Estimated by a model fitted to DFT

Task: estimate the surrogate HSE06 result for a vacancy of S next to interstitial O in bulk 2H-WS2.
Answer: stabilization energy of the pair in v_S(0) + O_i(-2) → v_S–O_i(-2) 1.24 eV